Approximate values from a learned model for real and hypothetical materials

## Sr4Pb2N in C2/m
ML-DFT-r2SCAN results
bulk modulus: 33 GPa

## BiOCl monolayer/Zr(101̄0)
ML-r2SCAN+rVV10 with HSE06 band edges results
remark: this method failed a lab check
electron barrier: 0.2 eV